{"compound": "Tl3SbTe3", "space_group": "R3m", "method": "ML-r²SCAN and r²SCAN+rVV10", "static dielectric constant κ": 40.7}
{"compound": "Cs2MnV2O7", "space_group": "P1", "method": "ML-r²SCAN+U and HSE06", "static dielectric constant κ": 7.7}
{"compound": "BaAl2ZrO6", "space_group": "P-1", "method": "ML-r2SCAN", "static dielectric constant κ": 11.7}
{"compound": "Ca5Ga6O14", "space_group": "P4/mmm", "method": "ML-r2SCAN", "static dielectric constant κ": 18.1}
{"compound": "NaLa(CN2)2", "space_group": "P21/m", "method": "ML-r2SCAN", "static dielectric constant κ": 10.9}
{"compound": "Ca2PN3", "space_group": "P-1", "method": "ML-r2SCAN", "static dielectric constant κ": 15.1}
{"compound": "(H3O)AgSO4", "space_group": "Pna2_1", "method": "ML-r2SCAN", "static dielectric constant κ": 7.1}
{"compound": "AgHg2AlSe4", "space_group": "I-42m", "method": "ML-r2SCAN", "static dielectric constant κ": 17.3}